According to ML-r2SCAN, quasi-harmonic to first order, Hf3H10C10N3O2 (space group P-1) has a mean linear thermal expansion at 300 K by r2SCAN of 12.9 10⁻⁶/K.
At the ML-r2SCAN+rVV10 with HSE06 band edges level, TaB2(0001)/BaMg2Sb2(10-11), fit 2 (remark: this method failed a lab check) shows an electron barrier of 0.13 eV.
At the ML-DFT (r2SCAN) level, CuPd4Al (space group P4/mmm) shows a bulk modulus of 174 GPa.
According to ML-HSE06 + spin-orbit coupling, the In0.375Ga0.625As0.375Sb0.625/In0.25Al0.75As0.625Sb0.375 heterojunction on GaSb(001) (remark: this method failed a lab check) has an electron barrier from the first layer into the second of 0.61 eV.
At the ML-r2SCAN+rVV10 level, Rh(111)/TiAl-terminated Ti3AlC(111) (antiperovskite type) (remark: this method failed a lab check) shows a work of separation of 6.06 J/m².
At the ML-r2SCAN+D3 level, Te0.72Sb0.28 glass (remark: a learned potential made the glass) shows an estimated gap without tail states of 0.85 eV.
At the ML-DFT (r2SCAN) level, Ba3Mo2O9 (space group R-3c) shows a mean electron effective mass of 5.4 electron masses.
According to ML-HSE06 + spin-orbit coupling, the Si0.71875Ge0.28125/Al0.6875Ga0.3125As heterojunction on In0.375Ga0.625As(001) (remark: this method failed a lab check) has an electron barrier from the first layer into the second of 0.68 eV.
At the ML-r2SCAN+U level, MgCoAs2O7 (space group P2_1/c) (remark: without LO-TO splitting) shows a highest zone-center phonon frequency of 946 cm⁻¹.
According to ML-DFT (r2SCAN), ScRu2PtB (space group P4/mmm) has a shear modulus of 130 GPa.
According to ML-DFT (r2SCAN), the (010) surface of Tc2Sb5Pt5 (space group Pnna) has a work function of 4.69 eV.
According to ML-r2SCAN+rVV10 with HSE06 band edges, a film of hexagonal MoS2(0001) on KBr(110) has a valence offset (film less substrate) of 1.06 eV.
At the ML-DFT (r2SCAN) level, ordered CaCd0.75Zn0.25Ti2O6 (space group Pm) shows an estimated band gap of 2.82 eV.
According to ML-r2SCAN+rVV10 with HSE06 band edges, Cr(110) on NaF(001) (rock salt structure) has an electron barrier of 3.02 eV.
At the ML-hybrid DFT (HSE06) level, Sr2GaBiO (space group P2_1/m) shows an estimated band gap of 0.57 eV.
At the ML-r2SCAN+rVV10 level, Rb3K2InI6 (space group C2/m) shows a hole mass of 5.3 m_e.